Estimated by a model fitted to DFT

1. WSe2 in P63/mmc, migration of interstitial Fe, bulk 2H, charge +3: ML-r2SCAN diffusion barrier 1.15 eV
2. Ga2O3 in C2/m, migration of interstitial Fe, β-phase, charge 0: ML-estimated HSE06 kinetic barrier to long-range diffusion 0.14 eV
3. Al2O3, P_O + V_O complex, q = +3, corundum: ML-predicted r2SCAN migration barrier 2.38 eV
4. ZnO in P63mc, diffusing Ag interstitials carrying total charge +2, wurtzite: surrogate r2SCAN diffusion barrier 0.55 eV
5. SiC in F-43m, +3 state of the interstitial As atom, 3C: ML-estimated r2SCAN rate-limiting migration barrier 3.44 eV
6. ZrO2 in P42/nmc, migration of interstitial tantalum, tetragonal, charge +3: surrogate r2SCAN migration barrier 2.13 eV
7. MgO in Fm-3m, As_O-V_O pair in charge state +1, rock-salt: ML-predicted r2SCAN kinetic barrier to long-range diffusion 3.14 eV
8. wurtzite BeO, As on the Be site paired with a Be vacancy with charge -1: estimated r2SCAN migration barrier 2.37 eV
9. BN in P63/mmc, vacancy-mediated Cl diffusion, hexagonal, on N's site, paired with a vacancy of N, charge +3: ML-estimated r2SCAN migration barrier 5.24 eV
10. MoS2 in P63/mmc, Pt_int^+1, bulk 2H: ML-r2SCAN diffusion barrier 0.76 eV
11. Ag, Zn_Ag with a neighbouring V_Ag, fcc: ML-estimated r2SCAN migration barrier 0.59 eV
12. GeO2 in P3121, interstitial Cu, q = 0, α-quartz: ML-estimated HSE06 migration enthalpy 0.2 eV